Approximate values from a learned model for possibly hypothetical materials:

ML-r²SCAN+rVV10 run on Ag3BiTe3 in R-3 finished: hole mass = 0.54 m_e
ML-r2SCAN run on La2Sc3In2Ga3O15 in P-1 finished: mean linear thermal expansion at 300 K = 6.9 ppm/K
an ML model of a dielectric-dependent hybrid+SOC run on YScO3/Sr0.5Pb0.5Zr0.25Ti0.75O3 interface, (001) orientation, at the in-plane lattice constant of BaZrO3 (remark: this method failed a lab check) finished: hole barrier from the first layer into the second = -0.63 eV
ML-HSE06 run on Co2MoS4 in I-42m, Ni on Co's site (remark: further charges may be stable) finished: transition level above valence band (+1/0) = 0.08 eV